The following values are all machine-learning estimates of the named functional's results, rather than calculations or measurements. Some random noise has been added.

For the Cu(001)/rock salt-type ZrC(110) junction incorporating an amount of O equivalent to 0.46 ML (remark: this method has passed no lab check, and failed one on pairs that react), we find the ML-estimated r2SCAN+rVV10 separation energy per unit area (after relaxation, impurity kept on the side that minimizes the energy) to be 1.99 J/m2.
For the relaxed film-substrate work of separation for the Sn(100)/C54-type TiSi2(001) interface after the addition of 6.0 atoms/nm² of N (remark: not checked against measurements), the ML-estimated r2SCAN value is about 0.4 J/m2.
Q: What is the ML-estimated r2SCAN+rVV10 work of separation after relaxation for the interface between Co(0001) and delafossite-type PtCoO2(01-12) containing 0.31 ML of Cr (remark: this method has passed no lab check, and failed one on pairs that react)? A: 2.50 J/m2.
[ML-estimated r2SCAN] The relaxed adhesion energy (work per area to split the interface, minimized over which surface keeps the impurity) for Pd(001)/Sr-ended orthorhombic perovskite-type SrSnO3(010) with an amount of O equivalent to 0.22 ML between film and substrate (remark: not checked against measurements) is 0.6 J/m².
Q: What is the ML-estimated r2SCAN+rVV10 relaxed separation energy per unit area for Pt(111) deposited over Ti impurities at 1.3e15 cm⁻² on fluorite-type SrF2(110) (remark: this method failed a lab check: a work of adhesion's change between two substrates)? A: 1.27 J/m2.
Going by ML-estimated HSE06, the defect binding energy (pair and separate parts all uncharged, positive means bound) for the nearest-neighbour pair of the P_Al substitutional defect and one C atom in place of a host O atom in LaAlO3 should be about 5.4 eV.
